# Approximate values from a learned model for materials that may not exist (not simulated directly)

amorphous La0.49Hf0.45Zr0.06O1.75
functional: ML-r²SCAN+rVV10
remark: a learned potential made the glass
density (d): 7.51 g/cm^3

amorphous Nb0.51Ti0.28Hf0.21O2.25
functional: ML-r²SCAN+rVV10
remark: a learned potential made the glass
density (d): 5.23 g/cm^3

amorphous hafnium tungsten aluminum oxynitride (Hf0.58W0.21Al0.21O0.842N0.842)
functional: ML-r²SCAN+rVV10
remark: a learned potential made the glass
density (d): 8.48 g/cm^3

amorphous Y0.76Al0.24Ox
functional: ML-r²SCAN+rVV10
remark: a learned potential made the glass
density (d): 4.75 g/cm^3

amorphous Zr39La34Si27 oxide
functional: ML-r²SCAN+rVV10
remark: a learned potential made the glass
density (d): 5.05 g/cm^3

amorphous Fe54Te26Ga20 oxide
functional: ML-r²SCAN+rVV10
remark: a learned potential made the glass
density (d): 5.18 g/cm^3

amorphous silicon yttrium oxynitride (Si0.91Y0.09O0.467N0.992)
functional: ML-r²SCAN+rVV10
remark: a learned potential made the glass
density (d): 3.13 g/cm^3

amorphous Se0.78As0.14Ca0.08
functional: ML-r²SCAN+rVV10
remark: a learned potential made the glass
density (d): 4.26 g/cm^3